Estimates for ideal, clean interfaces

With estimated r²SCAN+rVV10, we obtain for a trigonal NiTe2(0001)/cubic ZrN(100) junction a work of interfacial separation of 1.47 J m-2.

With estimated r²SCAN+rVV10, we obtain for a cubic YbHg(110)/cubic ZnS(100) junction (remark: this method failed a lab check: work of separation) a work of interfacial separation of 1.69 J m-2.

With estimated r²SCAN+rVV10, we obtain for a trigonal Co2AlSi2(11-20)/orthorhombic Pt2Ge3(100) junction a work of interfacial separation of 2.74 J m-2.

With estimated r²SCAN+rVV10, we obtain for a Na(110)/TiSi2(010) (C54 type) stack (remark: this method has passed no lab check, and failed one on pairs that react) a work of separation (WoS) of 1.19 J m-2.